Surrogate-model predictions

Crystal & Theory & Remark & Interfacial work of separation [J m-2] \\
\hline
Pt$_3$Si(11-1)/Pt(110) interface & ML-predicted r2SCAN+rVV10 & - & 3.83 \\
R-3m RbHoSe2(10-14) on P212121 ZnO2H2(010) & ML-predicted r2SCAN+rVV10 & - & 0.9 \\
DyH$_2$(110)/ZnO(10-10) interface & ML-predicted r2SCAN+rVV10 & this method failed a lab check: work of separation & 2.02 \\
Zn(0001)/AuSn(0001) interface & ML-predicted r2SCAN+rVV10 & - & 1.91 \\
ZrGe(001)/MgTe(10-10) interface & ML-predicted r2SCAN+rVV10 & this method failed a lab check: work of separation & 0.81 \\
Sr(001) on MgB-ended MgB2(10−14) (aluminium diboride structure) & ML-predicted r2SCAN+rVV10 & this method has passed no lab check, and failed one on pairs that react & 1.57 \\
TiSi-terminated Mn5Si3-structured Ti$_5$Si$_3$(10−11) with a Sc(0001) overlayer & ML-predicted r2SCAN+rVV10 & this method has passed no lab check, and failed one on pairs that react & 3.15 \\
Li(100)/Mn$_3$Ga(001) interface & ML-predicted r2SCAN+rVV10 & - & 1.96 \\
Er(10-11)/Ta$_2$Se(001) interface & ML-predicted r2SCAN+rVV10 & - & 1.75 \\
BaS(100)/BiOCl(001) interface & ML-predicted r2SCAN+rVV10 & - & 0.3 \\
P63/mmc Ti(0001) on R-3 CaSnF6(01-12) & ML-predicted r2SCAN+rVV10 & this method failed a lab check: work of separation & 3.77 \\
Au(111)/Hf$_5$Si$_3$(0001) interface & ML-predicted r2SCAN+rVV10 & - & 3.93 \\